Compound	Symmetry	Case	Method	Remark	Result
trigonal BaLuHO2	P3221	Ga_i defect	an ML model of the study of a defect (r²SCAN, against HSE06's band edges)	further charges may be stable	defect's formation energy in mid-gap, under the growth that favours it 3.51 eV
TbBiO3	R3c	Bi on Tb's site, in the growth that favours it most	ML-r²SCAN with HSE06 band edges	further charges may be stable	formation energy with Fermi level in mid gap 0.29 eV
scheelite-type strontium chromate(VI)	-	H_i defect, in the growth limit that most favours this defect	ML-r²SCAN with HSE06 band edges	further charges may be stable	formation energy with Fermi level in mid gap 0.25 eV
rhombohedral HgSbS3	R-3	S_i defect, in the growth limit that most favours this defect	ML-r²SCAN+rVV10 with HSE06 band edges	further charges may be stable	formation energy with Fermi level in mid gap 0.77 eV